Surrogate-model predictions

4H-SiC (P63mc), Ca_C-Ge_Si complex | ML-predicted HSE06 (remark: shallow levels aren't counted) | ε(-1/-2) − E_V 2.25 eV
corundum (Al2O3), complex of a Hf atom occupying an Al site and a Na_i interstitial | ML-estimated HSE06 (remark: shallow levels aren't counted) | transition level above valence band (+1/0) 6.21 eV
2H-WSe2 (P63/mmc), 1NN complex of Ge substituting for W with a single C atom replacing Se | ML-estimated HSE06 (remark: shallow levels aren't counted) | (0/-1) level measured from the valence band maximum 0.26 eV
bixbyite Y2O3, one Li atom in place of a host Y atom and the As_O substitutional defect side by side | ML-estimated HSE06 (remark: shallow levels aren't counted) | thermodynamic 0/-1 level above the valence band 2.82 eV
bixbyite In2O3 (Ia-3), extra Mn atom between lattice sites directly beside the Sr_In substitutional defect | ML-HSE06 (remark: shallow levels aren't counted) | +2/+1 charge-state transition energy above the VBM 1.76 eV
polar orthorhombic HfO2, Se occupying one O site and the Al_Hf substitutional defect side by side | estimated HSE06 (remark: shallow levels aren't counted) | ε(+1/-1) referenced to the valence band edge 2.18 eV
wurtzite BeO, Fe at a site normally held by Be immediately neighbouring an interstitial Cr atom | ML-predicted HSE06 (remark: shallow levels aren't counted) | -1/-2 level, VBM-referenced 8.27 eV
wurtzite GaN (P63mc), Cd_Ga substitution next to a Na_Ga substitution | surrogate HSE06 (remark: shallow levels aren't counted) | 0/-1 level, VBM-referenced 0.76 eV
zircon, ZrSiO4, B_Si-Si_Zr complex | ML-predicted HSE06 (remark: shallow levels aren't counted) | ε(-1/-2) referenced to the valence band edge 5.45 eV
bixbyite Sc2O3, F on O's site next to N on O's site | ML-HSE06 (remark: shallow levels aren't counted) | +1/0 level relative to the VBM 1.85 eV
InGaZnO4 (P2/m), nearest-neighbor pair of N on the O site and substitutional Mg on the Ga sublattice, an ordered alloy | ML-predicted HSE06 (remark: shallow levels aren't counted) | ε(+3/-1) referenced to the valence band edge 1.57 eV
alpha-quartz SiO2 (P3221), F on the O sublattice next to Be occupying one Si site | estimated HSE06 (remark: shallow levels aren't counted) | thermodynamic +1/0 level above the valence band 0.77 eV
orthorhombic Si2N2O, Sr_Si-H_i complex | ML-HSE06 (remark: shallow levels aren't counted) | ε(0/-1) − E_V 1.75 eV
anatase TiO2, complex of a Fe atom occupying a Ti site and Mg substituting for Ti | estimated HSE06 (remark: shallow levels aren't counted) | ε(+2/+1) referenced to the valence band edge 0.74 eV
baddeleyite (ZrO2), Ta-on-Zr substitution immediately neighbouring Ag at a site normally held by Zr | ML-estimated HSE06 (remark: shallow levels aren't counted) | ε(-1/-2) referenced to the valence band edge 1.73 eV
beta-Si3N4, Ag at a site normally held by Si and substitutional O on the N site on neighbouring sites | surrogate HSE06 (remark: shallow levels aren't counted) | -1/-2 ionization level above the VBM 2.15 eV